| crystal | symmetry | method | absolute infrared intensity of the most intense band [km/mol] |
|---|---|---|---|
| Cs<sub>3</sub>PbF<sub>7</sub> | P4/mbm | ML-r2SCAN | 507 |
| LaScBi2O6 | P-1 | ML-r2SCAN | 1321 |